Machine-learning estimates, not calculations

With estimated r²SCAN+rVV10, we obtain for cubic SrHg (111) on top of cubic YPt₃ (111) a work of interfacial separation of 2.5 J/m².
With estimated r²SCAN+rVV10, we obtain for tetragonal pentatantalum trisilicide (101) on top of cubic beryllium selenide (110) (remark: this method failed a lab check: work of separation) a work of interfacial separation of 1.33 J/m².
With estimated r²SCAN+rVV10, we obtain for monoclinic Ni₃Sn₄ (001) on top of cubic iridium (100) a work of interfacial separation of 3.99 J/m².
Calculations on tetragonal Hf₃Te₂ (001) on top of trigonal Ti₃O (0001) with estimated r²SCAN+rVV10 yield a work of interfacial separation of 2.17 J/m².
With estimated r²SCAN+rVV10, we obtain for monoclinic molybdenum dioxide (101̄) on top of body-centered cubic niobium (110) a work of interfacial separation of 3.49 J/m².
With estimated r²SCAN+rVV10, we obtain for Fm-3m PrN(100) on Pmc21 ScAlN2(010) [wurtzite (10-10)] a work of interfacial separation of 1.38 J/m².
Calculations on hexagonal zinc oxide (112̄0) on top of orthorhombic gadolinium scandate (001) with estimated r²SCAN+rVV10 yield a work of interfacial separation of 1.79 J/m².
Calculations on L12 ThRh₃ (100) on top of cubic scandium monoselenide (100) with estimated r²SCAN+rVV10 yield a work of interfacial separation of 3.02 J/m².
With estimated r²SCAN+rVV10, we obtain for hexagonal ruthenium (0001) on top of γ-Li₃PO₄ (100) (remark: this method failed a lab check: work of separation) a work of interfacial separation of 0.64 J/m².
Calculations on Pm-3m TmIn3(110) on Pnma CaSnO3(001) with estimated r²SCAN+rVV10 (remark: this method failed a lab check: work of separation) yield a work of interfacial separation of 2.04 J/m².
With estimated r²SCAN+rVV10, we obtain for cubic niobium carbide (100) on top of cubic ScPt₃ (110) a work of interfacial separation of 3.08 J/m².
With estimated r²SCAN+rVV10, we obtain for Pm-3m CoGa(110) on Pnnm FeSe2(101) (remark: this method failed a lab check: work of separation) a work of interfacial separation of 1.39 J/m².
With estimated r²SCAN+rVV10, we obtain for B2 NdZn (110) on top of silicon carbide (110) [F4̄3m] (remark: this method failed a lab check: work of separation) a work of interfacial separation of 2.92 J/m².
With estimated r²SCAN+rVV10, we obtain for titanium disilicide (010) [Fddd] on top of orthorhombic SrCaSi (001) (remark: this method failed a lab check: work of separation) a work of interfacial separation of 1.89 J/m².
With estimated r²SCAN+rVV10, we obtain for tantalum nitride (101̄0) [P6̄m2] on top of CrB-type tantalum monoboride (111) a work of interfacial separation of 3.12 J/m².
With estimated r²SCAN+rVV10, we obtain for D0a Cu₃Al (001) on top of orthorhombic yttrium monosilicide (001) a work of interfacial separation of 2.2 J/m².
Calculations on orthorhombic scandium monosilicide (001) on top of cubic SrTl (111) with estimated r²SCAN+rVV10 yield a work of interfacial separation of 1.45 J/m².
With estimated r²SCAN+rVV10, we obtain for R-3m RbTbS2(10-14) on Pnnm FeP2(001) a work of interfacial separation of 0.97 J/m².
Calculations on Imm2 Cu2GeTe3(010) on Fm-3m Rb2PtCl6(100) with estimated r²SCAN+rVV10 (remark: this method failed a lab check: work of separation) yield a work of interfacial separation of 0.17 J/m².
Calculations on Cmcm Gd3NbO7(100) on Pnma YAlO3(100) with estimated r²SCAN+rVV10 yield a work of interfacial separation of 2.06 J/m².
Calculations on tetragonal PdHg (111) on top of face-centered cubic thorium (100) with estimated r²SCAN+rVV10 yield a work of interfacial separation of 3.24 J/m².
With estimated r²SCAN+rVV10, we obtain for rhombohedral LiPb (101̄1) on top of hexagonal yttrium diboride (101̄1) a work of interfacial separation of 1.62 J/m².
Calculations on Fm-3m K2SiF6(111) on R-3c Ga2O3(0001) with estimated r²SCAN+rVV10 yield a work of interfacial separation of 0.63 J/m².
Calculations on the titanium nitride (001)–hafnium silicate (101) interface with estimated r²SCAN+rVV10 (remark: this method failed a lab check: a work of adhesion's change between two substrates) yield a work of separation (WoS) of 1.31 J/m².
With estimated r²SCAN+rVV10, we obtain for tetragonal Pd₄Se (001) on top of rhombohedral lanthanum aluminate (011̄2) (remark: this method failed a lab check: work of separation) a work of interfacial separation of 1.84 J/m².
Calculations on monoclinic molybdenum dioxide (101̄) on top of hexagonal Pt₂B (0001) with estimated r²SCAN+rVV10 yield a work of interfacial separation of 1.65 J/m².
With estimated r²SCAN+rVV10, we obtain for R3c LiNbO3(11-20) on R-3c InF3(10-14) a work of interfacial separation of 1.57 J/m².
With estimated r²SCAN+rVV10, we obtain for monoclinic Hf₂Te (100) on top of cubic cesium bromide (110) (remark: this method failed a lab check: work of separation) a work of interfacial separation of 0.48 J/m².
With estimated r²SCAN+rVV10, we obtain for orthorhombic hafnium monosilicide (001) on top of orthorhombic BiTi₈O₇ (010) a work of interfacial separation of 1.94 J/m².
Calculations on I4/m Ba2CaWO6(112) on F-43m GaAs(110) with estimated r²SCAN+rVV10 yield a work of interfacial separation of 0.95 J/m².
Calculations on the iridium (111)–palladium silicide (101̄1) interface with estimated r²SCAN+rVV10 (remark: this method has passed no lab check, and failed one on pairs that react) yield a work of separation (WoS) of 3.43 J/m².
With estimated r²SCAN+rVV10, we obtain for P-3m1 Ta2C(0001) on R-3 CrBr3(0001) (remark: this method failed a lab check: work of separation) a work of interfacial separation of 0.76 J/m².